| formula | space group | system | theory | remark | transition level above valence band (+1/0) [eV] |
|---|---|---|---|---|---|
| CuHg2AlSe4 | I-4 | H_i center | ML-HSE06 | further charges may be stable | 0.86 |
| Sr2Bi2O7 | Imma | Li_Sr center | ML-DD-RSH-CAM | further charges may be stable | 1.47 |
| PrLuO2I2 | P-1 | As on O's site | ML-r2SCAN with HSE06 band edges | further charges may be stable; 4f levels left out | 1.77 |
| CdIn2SiAs4 | I-42m | In on Cd's site | ML-DD-RSH-CAM | further charges may be stable | 1.05 |
| SrTiN2 | P4/nmm | W on Ti's site | ML-HSE06 | further charges may be stable | 2.01 |
| SbGaO4 | P2/c | Ga_Sb center | ML-DD-RSH-CAM | further charges may be stable | 1.58 |
| ordered Cu3Ta0.5Nb0.5Se4 | F-43m | Mg_Cu center | ML-r2SCAN with HSE06 band edges | further charges may be stable | 1.50 |
| Cd2ZnSe2S | Cmc2_1 | In_Cd center | ML-DD-RSH-CAM | further charges may be stable | 2.58 |
| Cu2CdSiS4 | Pmn21 | Rh on Cd's site | ML-DD-RSH-CAM | further charges may be stable | 0.88 |
| MgTe (magnesium telluride) | P6_3/mmc | Al_Mg center | ML-r2SCAN+rVV10 with HSE06 band edges | further charges may be stable | 1.34 |
| SnGeS3 | P21/c | S on Ge's site | ML-r2SCAN+rVV10 with HSE06 band edges | further charges may be stable | 0.36 |
| LiInMo3O8 | P3m1 | N_O center | ML-r2SCAN with HSE06 band edges | further charges may be stable | 0.58 |
| Al3Te5 | P-1 | interstitial Te | ML-HSE06 | further charges may be stable | 0.45 |
| Be2SiS4 | Pnma | Si_Be center | ML-DD-RSH-CAM | further charges may be stable | 2.48 |
| Ca2Ta2O7 (calcium pyrotantalate) | C2/m | F_O center | ML-r2SCAN with HSE06 band edges | further charges may be stable | 4.75 |
| Mg3TeSe2 | Cc | N_Se center | ML-r2SCAN+rVV10 with HSE06 band edges | further charges may be stable | 0.26 |